{"compound": "CaLaPd", "space_group": "F-43m", "system": "Ca and La on each other's sites, charge: 0", "method": "ML-DFT-r2SCAN", "energy to exchange two nearby atoms [eV]": -0.24}